Cl₆CsCuV (C2) | ML-r2SCAN+U+rVV10 shifted to the HSE06 gap | photon energy hν at the 10 per micron onset of direct absorption: 3.27 eV
Ca₄O₂₁S₃Sr₂₀ (C2/m), evaluated at temperature T = 300 K | ML-r2SCAN+rVV10 | phonon thermal conductivity κph in grains of size 100 nm: 2.42 W/(m K)
Ba₂F₉Ta (P6̄2m) | ML-r2SCAN shifted to the HSE06 gap | long-wavelength limit of the optical refractive index n∞: 1.557
silicon(111) with a vanadium monoboride overlayer | ML-r2SCAN with HSE06 band edges (remark: this method failed a lab check) | Schottky barrier Φp: 0.57 eV